ML-DFT (r2SCAN) gives Rb3Sc2Al7O15 (212) in P-1, no. 2 an ionization potential of 5.01 eV. ML-DFT (r2SCAN) gives K2BrCl5 (111) in P2_1/m, no. 11 an ionization potential of 6.72 eV. ML-r²SCAN+rVV10 gives MgB2C2 (110) in Pbcn, no. 60 an ionization potential of 3.85 eV. ML-DFT-PBEsol predicts that CdBePo2 (100) in Pna2_1, no. 33 has an ionization potential of 4.96 eV. ML-r²SCAN+rVV10 gives C8H9N3 (10-1) in P2_1/c, no. 14 an ionization potential of 5.15 eV. ML-DFT (r2SCAN) predicts that Ru2SiO6 (11-1) in P2_1/c, no. 14 has an ionization potential of 6.18 eV. ML-DFT (r2SCAN) predicts that CsNpSe2 (21-30) in P6_3/mmc, no. 194 has an ionization potential of 3.00 eV. ML-r²SCAN+rVV10 predicts that the (20-1) surface of ScGa7P8Se16O16 in C2 has an ionization potential of 6.07 eV. ML-DFT (r2SCAN) predicts that the (011) surface of Ge(TeO3)2 in P21/c has an ionization potential of 6.77 eV. ML-DFT (r2SCAN) predicts that SrZnSn2O6 (0001) in R-3, no. 148 has an ionization potential of 4.56 eV. ML-r²SCAN+U+rVV10 predicts that NiAs2O6 (010) in P-1, no. 2 has an ionization potential of 8.41 eV. ML-DFT (r2SCAN) predicts that La2HfO5 (010) in Cmc2_1, no. 36 has an ionization potential of 5.79 eV.